Surrogate-model predictions

With surrogate HSE06, we obtain for the nickel-gallium pair (Ni(i)–Ga(Al)) in theta-Al2O3 a pairing energy (isolated defects minus complex) for neutral pair from neutral constituents of 0.24 eV.
Calculations on Ta on In's site next to W on In's site in zinc-blende InP (F-43m) with ML-estimated HSE06 yield a pairing energy (isolated defects minus complex) for neutral pair from neutral constituents of 0.37 eV.
Calculations on the lithium-fluorine pair (Li(i)–F(i)) in alpha-quartz SiO2 with surrogate HSE06 yield a pairing energy (isolated defects minus complex) for E_F at the VBM of -0.67 eV.
Calculations on the fluorine-sulfur pair (F(i)–S(N)) in alpha-GaN with surrogate HSE06 yield a pairing energy (isolated defects minus complex) for E_F at midgap of 0.67 eV.
Calculations on the potassium-lithium pair (K(i)–Li(Ge)) in alpha-quartz GeO2 (P3_121) with ML-HSE06 yield a pairing energy (isolated defects minus complex) for (Li(Ge)-K(i)) (q = 0) formed from Li(Ge) (q = -1) + K(i) (q = +1) of 2.27 eV.
Calculations on P on C's site next to interstitial Na in 4H-SiC (P63mc) with ML-predicted HSE06 yield a pairing energy (isolated defects minus complex) for neutral pair from neutral constituents of 0.05 eV.
With ML-predicted HSE06, we obtain for the cobalt-carbon pair (Co(i)–C(i)) in baddeleyite-type HfO2 a pairing energy (isolated defects minus complex) for (C(i)-Co(i)) (q = -2) formed from C(i) (q = -2) + Co(i) (q = 0) of 0.9 eV.
With ML-predicted HSE06, we obtain for Ge on Ga's site next to Nb on Ga's site in beta-Ga2O3 (C2/m) a pairing energy (isolated defects minus complex) for neutral pair from neutral constituents of 0.03 eV.
With ML-estimated HSE06, we obtain for the carbon-yttrium pair (C(i)–Y(B)) in hexagonal BN a pairing energy (isolated defects minus complex) for E_F at the CBM of 1.63 eV.
With ML-HSE06, we obtain for the nickel-sulfur pair (Ni(i)–S(Si)) in diamond cubic Si a pairing energy (isolated defects minus complex) for (S(Si)-Ni(i)) (q = 0) formed from S(Si) (q = 0) + Ni(i) (q = 0) of 0.43 eV.
With ML-predicted HSE06, we obtain for the scandium-iron pair (Sc(Al)–Fe(Al)) in w-AlN a pairing energy (isolated defects minus complex) for (Fe(Al)-Sc(Al)) (q = -1) formed from Fe(Al) (q = -1) + Sc(Al) (q = 0) of 0.16 eV.
Calculations on a defect pair of interstitial vanadium and sulfur at a substitutional site in C (Fd-3m) with ML-estimated HSE06 yield a pairing energy (isolated defects minus complex) for (S(C)-vanadium(i)) (q = +1) formed from S(C) (q = +1) + vanadium(i) (q = 0) of 2.82 eV.